Estimates for ideal, clean interfaces

{"compound": "TbHg(100) [Pm-3m] deposited on ZrO2(100) [P4_2/nmc]", "method": "ML-predicted r2SCAN+rVV10", "remark": "this method failed a lab check: work of separation", "ideal work of separation [J m-2]": 1.99}
{"compound": "Fe3Al(100) [Fm-3m] deposited on WSe2(0001) [P6_3/mmc]", "method": "ML-predicted r2SCAN+rVV10", "remark": "this method failed a lab check: work of separation", "ideal work of separation [J m-2]": 1.2}
{"compound": "Fd-3m LiGa(110) on R-3m RbLaSe2(10-14)", "method": "ML-predicted r2SCAN+rVV10", "remark": "this method failed a lab check: work of separation", "ideal work of separation [J m-2]": 0.58}
{"compound": "Ti(0001) [P6_3/mmc] deposited on CdP2(110) [Pna2_1]", "method": "ML-predicted r2SCAN+rVV10", "remark": "this method failed a lab check: work of separation", "ideal work of separation [J m-2]": 3.01}
{"compound": "ZrSi2(001) [Cmcm] deposited on SrAg5(10-10) [P6/mmm]", "method": "ML-predicted r2SCAN+rVV10", "ideal work of separation [J m-2]": 1.8}
{"compound": "Ti2AlC(0001) [P6_3/mmc] deposited on CuAu(110) [P4/mmm]", "method": "ML-predicted r2SCAN+rVV10", "ideal work of separation [J m-2]": 4.4}
{"compound": "W(111) [Pm-3n] deposited on Li2Se(111) [Fm-3m]", "method": "ML-predicted r2SCAN+rVV10", "remark": "this method failed a lab check: work of separation", "ideal work of separation [J m-2]": 1.75}
{"compound": "Nb(111) [Im-3m] deposited on Li(110) [Im-3m]", "method": "ML-predicted r2SCAN+rVV10", "ideal work of separation [J m-2]": 1.97}
{"compound": "P63/mmc CaIn2P2(0001) on P4mm BaTiO3(110)", "method": "ML-predicted r2SCAN+rVV10", "ideal work of separation [J m-2]": 1.17}
{"compound": "Mo2GaC(0001) [P6_3/mmc] deposited on Cr5B3(101) [I4/mcm]", "method": "ML-predicted r2SCAN+rVV10", "ideal work of separation [J m-2]": 5.77}
{"compound": "Ta5Si3(211) [I4/mcm] deposited on Mo3Si(100) [Pm-3n]", "method": "ML-predicted r2SCAN+rVV10", "ideal work of separation [J m-2]": 4.46}
{"compound": "Ni2B(101) [I4/mcm] deposited on NbAs(001) [I4_1md]", "method": "ML-predicted r2SCAN+rVV10", "ideal work of separation [J m-2]": 4.57}
{"compound": "AlTi4N3(0001) [P6_3/mmc] deposited on Pd3Te2(110) [Cmcm]", "method": "ML-predicted r2SCAN+rVV10", "ideal work of separation [J m-2]": 4.01}
{"compound": "Y2C3(100) [I-43d] deposited on CaHI(001) [P4/nmm]", "method": "ML-predicted r2SCAN+rVV10", "remark": "this method failed a lab check: work of separation", "ideal work of separation [J m-2]": 0.44}
{"compound": "CoAl(110) on ZrSi(210) (FeB structure)", "method": "ML-predicted r2SCAN+rVV10", "remark": "this method has passed no lab check, and failed one on pairs that react", "ideal work of separation [J m-2]": 3.16}
{"compound": "Hf2S(0001) [P6_3/mmc] deposited on Ba4Ta2O9(0001) [P6_3/m]", "method": "ML-predicted r2SCAN+rVV10", "remark": "this method failed a lab check: work of separation", "ideal work of separation [J m-2]": 0.62}
{"compound": "CaAg(010) [Cmcm] deposited on RuB2(001) [Pmmn]", "method": "ML-predicted r2SCAN+rVV10", "ideal work of separation [J m-2]": 2.93}
{"compound": "Cu3TaS4(110) [P-43m] deposited on NaInS2(10-14) [R-3m]", "method": "ML-predicted r2SCAN+rVV10", "ideal work of separation [J m-2]": 0.67}
{"compound": "CuMnAs(001) [P4/nmm] deposited on Cu3Al(021) [Pmmn]", "method": "ML-predicted r2SCAN+rVV10", "ideal work of separation [J m-2]": 3.12}
{"compound": "LaTe(100) [Fm-3m] deposited on LuPO4(110) [I4_1/amd]", "method": "ML-predicted r2SCAN+rVV10", "remark": "this method failed a lab check: work of separation", "ideal work of separation [J m-2]": 0.62}
{"compound": "YSi2(11-20) [P6/mmm] deposited on CoPt(101) [P4/mmm]", "method": "ML-predicted r2SCAN+rVV10", "ideal work of separation [J m-2]": 3.15}
{"compound": "ScB2(11-20) [P6/mmm] deposited on PdGa(100) [P2_13]", "method": "ML-predicted r2SCAN+rVV10", "ideal work of separation [J m-2]": 2.65}
{"compound": "BaAgSb(0001) [P6_3/mmc] deposited on CdF2(111) [Fm-3m]", "method": "ML-predicted r2SCAN+rVV10", "ideal work of separation [J m-2]": 0.6}
{"compound": "MgO(100) [Fm-3m] deposited on CaCd2Sb2(10-11) [P-3m1]", "method": "ML-predicted r2SCAN+rVV10", "ideal work of separation [J m-2]": 0.41}